- W<sub>2</sub>ScN<sub>4</sub> (P-3m1): ML-r²SCAN formation enthalpy -0.80 eV/atom
- Sr<sub>16</sub>Si<sub>21</sub>Ge<sub>3</sub>Au<sub>8</sub> (R-3): ML-PBEsol shear modulus 35.0 GPa
- LaDy7Tl8Te14Se2 (R-3m): ML-r²SCAN (remark: without LO-TO splitting) ω<sub>max</sub>(Γ) 168 cm⁻¹
- Au(001)/Ga-ended Ti<sub>2</sub>GaC(0001) interface: ML-r²SCAN+rVV10 (remark: this method failed a lab check) reversible work per unit area to separate the interface into two free surfaces 2.76 J/m^2